Machine-learning estimates for possibly hypothetical materials

ML-r2SCAN+rVV10 gives amorphous As63Zn21Te16 oxide (remark: a learned potential made the glass) a formation energy relative to the pure elements of -1.5 eV atom⁻¹.
ML-r2SCAN+rVV10 predicts that amorphous Zn51Ti28Mg11Ga10 oxide (remark: a learned potential made the glass) has a formation energy relative to the pure elements of -2.4 eV atom⁻¹.
ML-r2SCAN+rVV10 predicts that Al$_{12.2}$Ga$_{10.6}$Zr$_{8.6}$B$_{7.8}$O$_{55.9}$N$_{4.9}$ glass (remark: a learned potential made the glass) has a formation energy relative to the pure elements of -2.7 eV atom⁻¹.
ML-r2SCAN+rVV10 predicts that amorphous Pb54La33Hf13 oxide (remark: a learned potential made the glass) has a formation energy relative to the pure elements of -2.5 eV atom⁻¹.
ML-r2SCAN+rVV10 gives Zr$_{38.6}$O$_{30.1}$N$_{31.3}$ glass (remark: a learned potential made the glass) a formation energy relative to the pure elements of -2.6 eV atom⁻¹.
ML-r²SCAN gives non-crystalline zirconium-niobium (82 at.% Zr and 18 at.% Nb) (remark: a learned potential made the glass) a formation energy relative to the pure elements of 0.2 eV atom⁻¹.
ML-r2SCAN+rVV10 predicts that Si$_{28.5}$Zr$_{7.2}$Al$_{3.8}$Mg$_3$O$_{12.1}$N$_{45.4}$ glass (remark: a learned potential made the glass) has a formation energy relative to the pure elements of -1.6 eV atom⁻¹.
ML-r2SCAN+rVV10 predicts that Zr$_{15.9}$Al$_{14.2}$Si$_{10.6}$O$_{29.7}$N$_{29.7}$ glass (remark: a learned potential made the glass) has a formation energy relative to the pure elements of -2.3 eV atom⁻¹.
ML-r2SCAN+rVV10 gives Al$_{29.2}$Y$_{13.1}$O$_{46.2}$N$_{11.5}$ glass (remark: a learned potential made the glass) a formation energy relative to the pure elements of -3.0 eV atom⁻¹.
ML-r2SCAN+rVV10 gives indium-germanium-tellurium glass (48 at.% In, 7 at.% Ge and 45 at.% Te) (remark: a learned potential made the glass) a formation energy relative to the pure elements of -0.2 eV atom⁻¹.
ML-r2SCAN+rVV10 predicts that amorphous La79Hf21 oxide (remark: a learned potential made the glass) has a formation energy relative to the pure elements of -3.7 eV atom⁻¹.
ML-r2SCAN+rVV10 gives amorphous Si58Ni31Y11 oxide (remark: a learned potential made the glass) a formation energy relative to the pure elements of -2.8 eV atom⁻¹.
ML-r2SCAN+rVV10 predicts that amorphous Sn64In18Co18 oxide (remark: a learned potential made the glass) has a formation energy relative to the pure elements of -1.8 eV atom⁻¹.
ML-r2SCAN+rVV10 gives C:H glass (7 at.% H, mass density 2.259 g cm⁻³) (remark: a learned potential made the glass) a formation energy relative to the pure elements of 0.5 eV atom⁻¹.
ML-r²SCAN gives non-crystalline iron-zirconium-yttrium (81 at.% Fe, 12 at.% Zr and 7 at.% Y) (remark: a learned potential made the glass) a formation energy relative to the pure elements of 0.1 eV atom⁻¹.
ML-r2SCAN+rVV10 gives amorphous Co63Si37 oxide (remark: a learned potential made the glass) a formation energy relative to the pure elements of -2.3 eV atom⁻¹.
ML-r2SCAN+rVV10 gives amorphous Hf77Te18Zr5 oxide (remark: a learned potential made the glass) a formation energy relative to the pure elements of -3.2 eV atom⁻¹.
ML-r2SCAN+rVV10 predicts that Zn-In-La-Ga-O glass (cation ratio Zn:In:La:Ga = 35:34:20:11) (remark: a learned potential made the glass) has a formation energy relative to the pure elements of -2.1 eV atom⁻¹.
ML-r²SCAN predicts that non-crystalline cobalt-hafnium-tantalum (83 at.% Co, 11 at.% Hf and 6 at.% Ta) (remark: a learned potential made the glass) has a formation energy relative to the pure elements of 0.0 eV atom⁻¹.
ML-r2SCAN+rVV10 predicts that amorphous Si70Hf15Mg15 oxynitride with 72% N (remark: a learned potential made the glass) has a formation energy relative to the pure elements of -1.7 eV atom⁻¹.
ML-r²SCAN gives non-crystalline cobalt-zinc-titanium-carbon (56 at.% Co, 17 at.% Zn, 17 at.% Ti and 10 at.% C) (remark: a learned potential made the glass) a formation energy relative to the pure elements of 0.0 eV atom⁻¹.
ML-r2SCAN+rVV10 gives La/P-doped SiO$_2$ glass (6 cation % La and 5 cation % P) (remark: a learned potential made the glass) a formation energy relative to the pure elements of -3.0 eV atom⁻¹.
ML-r2SCAN+rVV10 gives Pb-Hf-O glass (cation ratio Pb:Hf = 68:32) (remark: a learned potential made the glass) a formation energy relative to the pure elements of -2.2 eV atom⁻¹.
ML-r2SCAN+rVV10 gives SiC$_{0.257}$N$_{0.171}$ glass (mass density 2.381 g cm⁻³) (remark: a learned potential made the glass) a formation energy relative to the pure elements of 0.1 eV atom⁻¹.
ML-r²SCAN predicts that non-crystalline molybdenum-yttrium-lanthanum (65 at.% Mo, 26 at.% Y and 9 at.% La) (remark: a learned potential made the glass) has a formation energy relative to the pure elements of 0.3 eV atom⁻¹.
ML-r2SCAN+rVV10 predicts that Si$_{26.2}$Ge$_{12.3}$O$_{30.8}$N$_{30.8}$ glass (remark: a learned potential made the glass) has a formation energy relative to the pure elements of -1.6 eV atom⁻¹.
ML-r2SCAN+rVV10 gives amorphous La35Te21S19Se25 (remark: a learned potential made the glass) a formation energy relative to the pure elements of -1.6 eV atom⁻¹.
ML-r2SCAN+rVV10 predicts that Al-Si-Zr-O glass (cation ratio Al:Si:Zr = 75:18:7) (remark: a learned potential made the glass) has a formation energy relative to the pure elements of -3.2 eV atom⁻¹.
ML-r2SCAN+rVV10 gives amorphous Ge39Si17Te44 (remark: a learned potential made the glass) a formation energy relative to the pure elements of 0.1 eV atom⁻¹.
ML-r2SCAN+rVV10 gives Ba-La-O glass (cation ratio Ba:La = 53:47) (remark: a learned potential made the glass) a formation energy relative to the pure elements of -3.2 eV atom⁻¹.
ML-r2SCAN+rVV10 gives Zr-Y-O glass (cation ratio Zr:Y = 68:32) (remark: a learned potential made the glass) a formation energy relative to the pure elements of -3.7 eV atom⁻¹.
ML-r2SCAN+rVV10 gives (Ge$_{0.76}$Te$_{0.2}$Ti$_{0.04}$)O$_2$ glass (remark: a learned potential made the glass) a formation energy relative to the pure elements of -1.6 eV atom⁻¹.